# Machine-learning estimates for possibly hypothetical materials

Crystal  Symmetry  Method  Polaronic electron mass [m₀]
HoSeI  Pmmn, no. 59  ML-r²SCAN+rVV10 and r²SCAN  0.99
KMgH₃ (potassium magnesium hydride)  Pm3̄m, no. 221  ML-DFT-r2SCAN  0.41
Mg₄O₃S  I4̄2m, no. 121  ML-DFT-r2SCAN  0.42
SrAg₂SnF₈  P2/m, no. 10  ML-DFT-r2SCAN  1.45
AgCuAl₂S₄  I4̄2m, no. 121  ML-DFT-r2SCAN  0.271
BaMg2N2  I4/mcm  ML-DFT-r2SCAN  0.58
Cd3IrO6  P2/c  ML-DFT-r2SCAN  2.58
MgIn₂Te₂S₂  C2, no. 5  ML-r²SCAN+rVV10 and r²SCAN  0.230
Cd₂LaAlSe₅  Cmc2₁, no. 36  ML-r²SCAN+rVV10 and r²SCAN  0.270
SrGaO(BO₃)  Ccc2, no. 37  ML-DFT-r2SCAN  0.86
ErLa₂O₄Cl  P4/mmm, no. 123  ML-DFT-r2SCAN  1.40
SbOBr₂  C2/m, no. 12  ML-r²SCAN+rVV10 and r²SCAN  1.06